Calculated results with some random noise added

1. LaAlO3 (space group R-3c), In migration by the interstitial mechanism, rhombohedral, charge +1: approximate r2SCAN meta-GGA (remark: r2SCAN's barrier changed by -0.31 eV from the smaller supercell to the larger, so it may not be converged in the cell's size) energy barrier for migration within the (0 0 1) plane 0.86 eV